Predictions of a model fitted to DFT for possibly hypothetical materials (not first-principles results):

We ran ML-DFT-HSE06 on a vacancy on the I sublattice (V_I) in Rb2IF7 (C2/c) (remark: further charges may be stable) and found that its transition level above valence band (+1/0) is 1.53 eV.
When melt-quenched amorphous SiO2-WO3 (molar ratio 87:13) is calculated with ML-r2SCAN+rVV10 (remark: a learned potential made the glass), the density is 2.83 g/cm³.
When melt-quenched amorphous La0.62Si0.27Al0.11O1.45N0.13 is calculated with an ML model of a learned potential, the density is 5.17 g/cm³.
We ran ML-DFT-r2SCAN on Hf2ScTe (P42/n) and found that its predicted band gap is 0.00 eV.
When Yb2Cu2O5 (Pna21) is calculated with ML-DFT-r2SCAN, the energy of formation is -2.25 eV per atom.
When AlP0.1875Sb0.8125/Al0.0625Ga0.9375Sb on InP(001) is calculated with ML-HSE06 with spin–orbit coupling (remark: this method failed a lab check), the electron barrier from the first layer into the second is 0.10 eV.
We ran ML-DFT-HSE06 on RuAl15Bi8As8 (C2) and found that its predicted band gap is 0.28 eV.
When Ba2NiNpO8 (Cmmm) is calculated with ML-r2SCAN+U, the mean electron mass is 5.2 electron masses.